| Compound | Space group | Case | Method | Remark | Result |
|---|---|---|---|---|---|
| Cu2CdGeTe2S2 | C2 | N on Te's site | ML-r2SCAN with HSE06 band edges | further charges may be stable | (0/-) acceptor level below the conduction band 1.02 eV |
| Ba3DyO4 | C2/m | - | ML-r2SCAN | - | modulus of hydrostatic compression 89 GPa |
| BaBeCd10O12 | P-42_1c | (112) facet | ML-r2SCAN | - | E − E_VBM of occupied surface states 0.196 eV |
| La3MnInS7 | P6_3 | - | ML-r2SCAN and HSE06 | - | largest ω_LO among the polar modes 372 cm-1 |
| YCu8Sn3 | P3m1 | - | ML-r2SCAN | - | density of states at the Fermi level 0.278 per eV per atom |
| MgBCo2 | Imm2 | - | ML-r2SCAN | - | mass per unit volume 5.80 g cm⁻³ |
| Mn5Al3V2AgPd10 | P2_1/m | - | ML-r2SCAN | - | hyperbolic window width 0.000 eV |
| Hf3GaTe3 | P2_1/m | - | ML-r2SCAN | - | best-axis ρλ 19.4 ×10⁻¹⁶ Ω m² |